Surrogate-model predictions

Fm-3m ScS(100) on Fm-3m CaO(100)
functional: estimated r²SCAN+rVV10
remark: this method failed a lab check: work of separation
work of separation: 0.53 J/m²

cubic ZrC (100)/AlB2-type YbSi$_2$ (11-20) interface
functional: estimated r²SCAN+rVV10
work of separation: 1.69 J/m²